These calculated values have been blurred a little, so none is exact.

The approximate PBE0 data give the transition level above valence band (+2/0) for Ga on Mg's site next to Ga on Mg's site in MgO (Fm-3m) as 5.99 eV.
If you need the unrelaxed work of separation for single-layer SnO in contact with 1T-TaSe2, approximate r2SCAN+rVV10 gives about 0.5 J/m².
At the approximate r²SCAN level, the migration barrier (along [1 2 -1]) for W diffusing interstitially in rhombohedral lanthanum aluminium oxide (2+ charge state, unpaired electrons: 2) (remark: If the spin changes on the way, to 0 unpaired electrons, the barrier in r2SCAN could be as low as 1.05 eV, or lower if opposite spins part; If the spin changes on the way, to 0 unpaired electrons, the barrier in HSE06 could be as low as 1.02 eV, or lower if opposite spins part) is about 1.18 eV.
The migration barrier (within the (0 0 1) plane) obtained with approximate HSE for C migration by the interstitial mechanism in BN (P63/mmc, hexagonal, charge -2) is about 0.69 eV.
If approximate r2SCAN+rVV10 is used for Fm-3m Th(100) on P42/nmc HfO2(001) (remark: this method failed a lab check: work of separation), the resulting work of separation is about 2.2 J/m².
Note that the approximate r²SCAN segregation energy at the deepest site for Ba in Ag at 750 K is about -1.87 eV.
According to approximate r²SCAN, the vacancy formation energy for Re migration by the vacancy mechanism in Ru (P63/mmc, hcp, on Ru's site, paired with a vacancy of Ru) equals 3.16 eV.
Approximate HSE predicts the binding energy (positive if they attract) (Fermi level at mid-gap) for a pair made of a B-on-N antisite and O at the N position in hexagonal boron nitride to be about 0.7 eV.
Turning to Ir (001)/YVO4 (100) (remark: this method failed a lab check: a work of adhesion's change between two substrates), the approximate r2SCAN+rVV10 work of separation amounts to 1.04 J/m².
If approximate r²SCAN is used for the C–vacancy pair moving on the O sublattice in α-quartz silicon(IV) oxide (2- charge state) (remark: The r2SCAN search in the smaller supercell gave a path whose top lies 0.4 eV above this path's highest saddle in that same cell; In r2SCAN a form with the empty site further from the guest, or the host further rearranged, lies up to 0.8 eV below the lowest compact form; The r2SCAN search in 72 sites also met a path whose top is at only about 4.2 eV; The lowest form's or the saddle's largest moves, in the smaller cell and then in HSE06, add up to over 0.8 Å, so HSE06's value is less sure), the resulting upper bound on the migration barrier (in all three dimensions) is 5.18 eV.
Our approximate HSE06 with spin–orbit coupling estimate of the hole barrier from the first layer into the second for an In0.5Ga0.5As/InP heterostructure on AlAs0.5625Sb0.4375(001) is 0.36 eV.
The migration barrier (within the (0 0 1) plane) obtained with approximate r²SCAN for Ni diffusing interstitially in rhombohedral yttrium oxide fluoride (neutral charge state) is about 0.5 eV.
We consider Br-doped Ru at 500 K, for which the approximate r²SCAN free energy of segregation to grain boundaries is about -1.32 eV.
In approximate r²SCAN, the migration barrier (within the (0 0 1) plane) associated with the Zr–vacancy pair moving on the La sublattice in hexagonal lanthanum sesquioxide (2- charge state) is about 1.97 eV.
The approximate r²SCAN prediction for the top of the highest hop in which the guest moves of the Si–vacancy pair moving on the Al sublattice in fcc aluminium is about 0.5 eV.
The metastable transition level above valence band (+2/+1) for a pair made of C at the O position and an O monovacancy in bixbyite diindium trioxide, according to approximate r²SCAN, is 1.30 eV.
Approximate HSE migration barrier (within the (0 0 1) plane) for Mn diffusing interstitially in tetragonal tin(II) oxide (2+ charge state, unpaired electrons: 5): 0.3 eV.
In the approximate r²SCAN description of As-doped Au at 500 K, the free energy of segregation to grain boundaries is about -0.10 eV.
